# Machine-learning estimates (not simulated directly)

[ML-r2SCAN] LaPd2AsP in P4/nmm: phonon-limited resistivity at 300 K = 37.8 μΩ cm
[ML-r²SCAN, quasi-harmonic to first order] Ca4Bi3 in Pbam: mean linear thermal expansion at 300 K by r2SCAN = 17.7 10⁻⁶/K
[ML-r2SCAN] CrV3O8 in P-1, (111) surface: surface energy = 0.74 J/m2
[ML-r2SCAN] BeCdTi2P4 in I-4, temperature: 300 K: isotopically pure lattice thermal conductivity = 12.3 W/(m K)
[ML-r²SCAN with hybrid band edges] amorphous Mg1O0.73N0.18 on GaN (remark: a learned potential made the glass; this method failed a lab check): electron barrier = 0.15 eV
[ML-r2SCAN] Zr3Tc4Al in I4/mmm: bulk modulus = 188 GPa
[ML-r²SCAN+rVV10] amorphous Zr61H36N3 at 1.900 g/cm³ (remark: a learned potential made the glass): formation energy = -0.43 eV/atom
[ML-r2SCAN] NbGaAg3Sb4Se in P21: bulk modulus = 67 GPa
[ML-r2SCAN] DySnSbO6 in P312, neutral O vacancy, O-rich: formation energy = 4.19 eV
[ML-r²SCAN with HSE06 band edges] Ta2Ni/Si(001) Schottky junction, with Sc segregated at the interface (remark: this method failed a lab check): electron barrier = 0.39 eV
[ML-G0W0 with spin-orbit coupling] TeO2F2 in R32: estimated band gap = 4.78 eV
[ML-r²SCAN+rVV10 with HSE06 band edges] I-42m Cu2ZnSiTe4(001) on P2/c ScTaO4(110): valence offset (film less substrate) = 4.06 eV
[ML-HSE06 with spin-orbit coupling where it matters, averaged at 300 K, over all directions] Be3TeSe2 in Fdd2: mean hole mass in HSE06 = 0.51 mₑ
[ML-r2SCAN] Ba4Bi2S7 (10-11) in R-3m: ionization energy = 4.56 eV
[ML-RPBE] NaNdSe2O8 in I-4, (121) surface: adsorption energy of H by RPBE = -0.16 eV
[ML-r²SCAN with HSE06 band edges] YB2/ZnO(0001) Schottky junction (remark: this method failed a lab check): electron barrier = -0.43 eV